Approximate values from a learned model

At the ML-r²SCAN level, a-(SiO2)0.742(Sc2O3)0.226(Ta2O5)0.031 (remark: a learned potential made the glass) shows a predicted energy gap including band tails of 4.2 eV.
At the ML-r2SCAN+D3 level, a-Ga24As27Se27S22 (remark: a learned potential made the glass) shows a predicted band gap excluding tail states of 1.8 eV.
According to ML-HSE, amorphous As50Sb12S26Se12 (remark: a learned potential made the glass) has a predicted band gap excluding tail states of 2.0 eV.
According to ML-r2SCAN+D3, a-Sb16Te84 (remark: a learned potential made the glass) has a predicted band gap excluding tail states of 0.9 eV.
At the ML-HSE level, a-Ga10Si4Te86 (remark: a learned potential made the glass) shows a predicted band gap excluding tail states of 1.2 eV.
At the ML-r²SCAN level, a-Si0.56Ta0.23Sr0.21O1.766N0.093 (remark: a learned potential made the glass) shows a predicted energy gap including band tails of 3.6 eV.
At the ML-HSE level, a-As68Te32 (remark: a learned potential made the glass) shows a predicted band gap excluding tail states of 1.4 eV.
According to ML-HSE, a-Si30Se70 (at.%) (remark: a learned potential made the glass) has a predicted band gap excluding tail states of 3.0 eV.
At the ML-HSE level, amorphous As12Ge11Sb77 (remark: a learned potential made the glass) shows a predicted band gap excluding tail states of 1.3 eV.
According to ML-r²SCAN, a-LaSiTiOxNy (La:Si:Ti = 64:33:3, O:N = 60:40) (remark: a learned potential made the glass) has a predicted energy gap including band tails of 2.8 eV.
According to ML-HSE, amorphous Ta37Si28Al23Ti12 oxide (remark: a learned potential made the glass) has a predicted energy gap including band tails of 4.5 eV.
At the ML-r2SCAN+D3 level, amorphous Ga20As14Si11Te55 (remark: a learned potential made the glass) shows a predicted band gap excluding tail states of 1.2 eV.
At the ML-r2SCAN+D3 level, amorphous Si10Ge5Se52S33 (remark: a learned potential made the glass) shows a predicted band gap excluding tail states of 2.0 eV.
According to ML-r²SCAN, a-In0.58Y0.42O1.286N0.143 (remark: a learned potential made the glass) has a predicted energy gap including band tails of 2.5 eV.
At the ML-r²SCAN level, a-(La2O3)0.429(SiO2)0.486(TiO2)0.086 (remark: a learned potential made the glass) shows a predicted energy gap including band tails of 4.0 eV.
According to ML-r²SCAN, a-(SiO2)0.765(Al2O3)0.167(Sc2O3)0.068 (remark: a learned potential made the glass) has a predicted energy gap including band tails of 4.4 eV.
At the ML-HSE level, a-(SiO2)0.54(SrO)0.42(TiO2)0.04 (remark: a learned potential made the glass) shows a predicted energy gap including band tails of 4.9 eV.
According to ML-r2SCAN+D3, a-Si31Te69 (remark: a learned potential made the glass) has a predicted band gap excluding tail states of 1.4 eV.
At the ML-HSE level, a-(TiO2)0.689(La2O3)0.111(SiO2)0.2 (remark: a learned potential made the glass) shows a predicted energy gap including band tails of 4.3 eV.
At the ML-r²SCAN level, a-Si0.91Mg0.09O1.51N0.267 (remark: a learned potential made the glass) shows a predicted energy gap including band tails of 4.0 eV.
At the ML-r²SCAN level, amorphous Al47Y38Si15 oxide (remark: a learned potential made the glass) shows a predicted energy gap including band tails of 4.4 eV.
At the ML-r²SCAN level, a-(SiO2)0.639(La2O3)0.245(Y2O3)0.116 (remark: a learned potential made the glass) shows a predicted energy gap including band tails of 4.5 eV.
According to ML-r²SCAN, amorphous As57Sc43 oxynitride with 39% N (remark: a learned potential made the glass) has a predicted energy gap including band tails of 2.7 eV.
According to ML-r²SCAN, a-(Sc2O3)0.301(SiO2)0.601(Ta2O5)0.098 (remark: a learned potential made the glass) has a predicted energy gap including band tails of 4.1 eV.
According to ML-r²SCAN, amorphous Se55Ta29La16 oxynitride with 20% N (remark: a learned potential made the glass) has a predicted energy gap including band tails of 2.6 eV.
At the ML-r²SCAN level, amorphous Mg40Si29Ta27Al4 oxynitride with 24% N (remark: a learned potential made the glass) shows a predicted energy gap including band tails of 3.0 eV.
According to ML-r2SCAN+D3, amorphous Ge38Si5Se57 (remark: a learned potential made the glass) has a predicted band gap excluding tail states of 1.7 eV.
At the ML-r²SCAN level, a-(SiO2)0.9(MgO)0.1 (remark: a learned potential made the glass) shows a predicted energy gap including band tails of 4.8 eV.
At the ML-HSE level, a-Mg5Ga4Ge2Te89 (remark: a learned potential made the glass) shows a predicted band gap excluding tail states of 1.2 eV.
At the ML-HSE level, amorphous Ga34Te66 (remark: a learned potential made the glass) shows a predicted band gap excluding tail states of 1.5 eV.
According to ML-HSE, a-Ge24Sb14Te10S52 (remark: a learned potential made the glass) has a predicted band gap excluding tail states of 2.3 eV.
According to ML-HSE, a-Ge28As11Te61 (remark: a learned potential made the glass) has a predicted band gap excluding tail states of 1.3 eV.